{"compound": "Na6 O12 S1 Te2", "space_group": "P2_1", "method": "ML-r2SCAN meta-GGA", "ε(0)": 8.4}
{"compound": "MgFeVMo3O14", "space_group": "P21", "method": "ML-r²SCAN+U and HSE06", "ε(0)": 9.1}
{"compound": "CaGe2O5", "space_group": "Cc", "method": "ML-r2SCAN meta-GGA", "ε(0)": 12.3}
{"compound": "cesium sodium manganese oxide Cs2NaMnO4", "space_group": "Fddd", "method": "ML-r²SCAN+U, with HSE06's ε∞", "ε(0)": 9.3}
{"compound": "barium orthotitanate", "space_group": "I4/mmm", "method": "ML-r²SCAN0", "ε(0)": 46.7}
{"compound": "barium lanthanum gallium oxide BaLaGa3O7", "space_group": "Cmm2", "method": "ML-r²SCAN and HSE06", "ε(0)": 12.4}
{"compound": "lanthanum borate", "space_group": "P-62c", "method": "ML-PBE0", "ε(0)": 13.5}
{"compound": "In10 Mg1 S6 Se10", "space_group": "P2/m", "method": "ML-r²SCAN+rVV10 and HSE06", "ε(0)": 16.7}
{"compound": "melilite-type Dy2Be2GeO7", "method": "ML-r2SCAN meta-GGA", "ε(0)": 11.7}
{"compound": "sodium calcium fluoride NaCa4F10", "space_group": "C2/m", "method": "ML-r2SCAN meta-GGA", "ε(0)": 8.8}
{"compound": "Ba2SrIn2P4", "space_group": "C2/m", "method": "ML-r²SCAN and r²SCAN+rVV10", "ε(0)": 19.2}
{"compound": "strontium orthotitanate", "space_group": "P2_1/c", "method": "ML-r2SCAN meta-GGA", "ε(0)": 12.6}